## C₁₀H₄Cl₆N₂ [No. 15]
ML-r²SCAN+rVV10 results
formation energy: -0.05 eV/atom

## CH14CoN11O7 [I41md]
ML-r²SCAN+rVV10 results
formation energy: -0.34 eV/atom

## Sc₂Hf₂Ag [No. 139]
ML-r²SCAN results
formation energy: -0.07 eV/atom

## rubidium phosphide [No. 194]
ML-optB86b-vdW results
formation energy: -0.26 eV/atom

## BaPtAgIn [R3m]
ML-r²SCAN results
formation energy: -0.58 eV/atom

## Rb3Mn3P6Pb4S23 [P21/m]
ML-vdW-DF3-opt2 results
formation energy: -0.63 eV/atom

## Hf₂SiNiGeRh [No. 187]
ML-r²SCAN results
formation energy: -0.91 eV/atom

## U₃As₄ [No. 220]
ML-r²SCAN results
formation energy: -1.08 eV/atom